Neural-network predictions for possibly hypothetical materials (not first-principles results):

Calculations on ordered LaAs0.2Sb0.8 (#71) with ML-r²SCAN yield a real part of the dielectric function at 633 nm of 8.4.
With ML-r2SCAN+SOC, we obtain for Zn2Ta2O7 (C2/c) a coefficient α of the SOC-induced valence-band spin splitting of 0.0000 eV Å.
Calculations on Ba2LuCeO6 (#225) with ML-r²SCAN yield an energy of the next same-spin conduction band above the lowest conduction band of 0.08 eV.
Calculations on Pb2Ta2O7 (C2/c) (at 300 K) with ML-r²SCAN yield a median speed of heat-carrying phonons of 1.81 km s⁻¹.